Learned estimates of DFT results for real and hypothetical materials

According to ML-r²SCAN, Pt3Zr2 (space group C2/m, No. 12) has a spectral position of the reflectivity minimum of 552 nm. According to ML-r²SCAN, Rh4MgSi6 (space group I-42m, No. 121) has a spectral position of the reflectivity minimum of 680 nm. At the ML-r²SCAN level, PdPtScAl (space group F-43m) shows a spectral position of the reflectivity minimum of 469 nm. According to ML-r²SCAN, CuNi2Li6N3 (space group P-31m, No. 162) has a spectral position of the reflectivity minimum of 536 nm. At the ML-r²SCAN level, Th3Y (space group Pm-3m, No. 221) shows a spectral position of the reflectivity minimum of 614 nm. According to ML-r2SCAN+rVV10, BiPu2Sb (space group P-4m2, No. 115) has a spectral position of the reflectivity minimum of 495 nm. According to ML-r2SCAN+rVV10, Sr2Mg2SnAs4 (space group C2/m) has a spectral position of the reflectivity minimum of 550 nm. According to ML-r²SCAN, PtGeSb (space group P21/c, No. 14) has a spectral position of the reflectivity minimum of 616 nm. According to ML-r²SCAN, CaCr2AgGeIr6 (space group Pmmm) has a spectral position of the reflectivity minimum of 533 nm. According to ML-r²SCAN, Sr2Pt2InAl (space group P213) has a spectral position of the reflectivity minimum of 502 nm. According to ML-r²SCAN, Sr6Al4Zn21Mo2Au3 (space group P-4m2) has a spectral position of the reflectivity minimum of 544 nm. At the ML-r2SCAN+rVV10 level, MnZnCuAsP (space group R-3m) shows a spectral position of the reflectivity minimum of 508 nm.